According to an ML model of the study of a defect (r2SCAN+rVV10, against HSE06's band edges), H in an interstitial position (Hᵢ) in hexagonal ZnTe (zinc telluride) in P6₄22, hexagonal (remark: further charges may be stable) has a defect formation energy at mid-gap under the most favorable growth conditions of 1.86 eV. According to ML-r2SCAN+rVV10 with HSE06 band edges, substitutional Al on the Si site (Al_{Si}) in hexagonal La₃CuSiSe₇ in P6₃, hexagonal (in the growth that favours it most) (remark: further charges may be stable) has a ΔHf (EF = E_VBM + Eg/2) of -0.47 eV. At the ML model of the study of a defect (r2SCAN+rVV10, against HSE06's band edges) level, Mn on Sb's site in InSb in P63mc (remark: further charges may be stable) shows a defect formation energy at mid-gap under the most favorable growth conditions of 1.31 eV. According to ML-r2SCAN+rVV10 with HSE06 band edges, substitutional Cl on the S site (Cl_{S}) in cubic SrS (strontium sulfide) in Fm3̄m, cubic (in the growth that favours it most) (remark: further charges may be stable) has a ΔHf (EF = E_VBM + Eg/2) of -1.36 eV. According to ML-r2SCAN+rVV10 with HSE06 band edges, a vacant La site (Va_{La}) in rhombohedral La₉Sb₃Se₉S₂ in R3c, rhombohedral (in the growth that favours it most) (remark: further charges may be stable) has a ΔHf (EF = E_VBM + Eg/2) of 1.40 eV. According to ML-r2SCAN with HSE06 band edges, the Fr self-interstitial (Frᵢ) in tetragonal FrGdS₄ in P4/nbm, tetragonal (in the growth that favours it most) (remark: further charges may be stable) has a ΔHf (EF = E_VBM + Eg/2) of 3.50 eV. At the ML-r2SCAN+rVV10 with HSE06 band edges level, substitutional C on the As site (C_{As}) in monoclinic BaAs₂ in Pc, monoclinic (in the growth that favours it most) (remark: further charges may be stable) shows a ΔHf (EF = E_VBM + Eg/2) of 2.98 eV. According to ML-r2SCAN with HSE06 band edges, substitutional Cl on the O site (Cl_{O}) in orthorhombic SrY₂O₄ (strontium yttrium oxide) in Pnma, orthorhombic (in the growth that favours it most) (remark: further charges may be stable) has a ΔHf (EF = E_VBM + Eg/2) of 0.60 eV. According to ML-r2SCAN with HSE06 band edges, H in an interstitial position (Hᵢ) in rhombohedral BaSn(InO₃)₂ in R3̄, rhombohedral (in the growth that favours it most) (remark: further charges may be stable) has a ΔHf (EF = E_VBM + Eg/2) of -0.10 eV. According to ML-r2SCAN with HSE06 band edges, substitutional Cl on the O site (Cl_{O}) in monoclinic Na₄Pt₃TiO₈ in C2/m, monoclinic (in the growth that favours it most) (remark: further charges may be stable) has a ΔHf (EF = E_VBM + Eg/2) of 2.73 eV. At the ML model of the study of a defect (r2SCAN, against HSE06's band edges) level, H in an interstitial position (Hᵢ) in cubic AlP (aluminum phosphide) in F4̄3m, cubic (remark: further charges may be stable) shows a defect formation energy at mid-gap under the most favorable growth conditions of 1.94 eV. At the ML-r2SCAN+rVV10 with HSE06 band edges level, O on P's site in AgGa3P2Se2 in P-4m2 (in the growth that favours it most) (remark: further charges may be stable) shows a ΔHf (EF = E_VBM + Eg/2) of 2.62 eV. According to an ML model of the study of a defect (r2SCAN, against HSE06's band edges), H in an interstitial position (Hᵢ) in trigonal Na₂Te₂O₅ (sodium ditellurite) in P3̄1m, trigonal (remark: further charges may be stable) has a defect formation energy at mid-gap under the most favorable growth conditions of 0.65 eV. At the ML-r2SCAN+rVV10 with HSE06 band edges level, substitutional C on the Se site (C_{Se}) in monoclinic BiSe₅ in Cm, monoclinic (in the growth that favours it most) (remark: further charges may be stable) shows a ΔHf (EF = E_VBM + Eg/2) of 3.39 eV. According to an ML model of the study of a defect (r2SCAN+rVV10, against HSE06's band edges), substitutional As on the Se site (As_{Se}) in cubic Y₂GeSe₄ in Fd3̄m, cubic (remark: further charges may be stable) has a defect formation energy at mid-gap under the most favorable growth conditions of 1.13 eV. At the ML model of the study of a defect (r2SCAN, against HSE06's band edges, with one trapped carrier's self-interaction removed) level, substitutional Hf on the Sc site (Hf_{Sc}) in monoclinic SrScGaSiO₆ in P2₁/c, monoclinic (remark: further charges may be stable) shows a defect formation energy at mid-gap under the most favorable growth conditions of -0.47 eV.